Surrogate-model predictions

Al2O3, diffusing Co interstitials, q = +3, θ-phase by ML-r2SCAN => long-range migration barrier 1.37 eV
polar orthorhombic HfO2, Cd_Hf–V_Hf complex, q = -6 by ML-r2SCAN => rate-limiting migration barrier 2.3 eV